ML estimates for materials that may not exist (not first-principles results).

ML-DD-RSH-CAM run on Zn2InTe2HS2 (P1), antisite H on the Zn sublattice (remark: further charges may be stable) finished: transition level above valence band (0/-1) = 1.10 eV
ML-r2SCAN run on CsCdAsO4 (Imma), (121) face finished: surface energy = 0.47 J/m2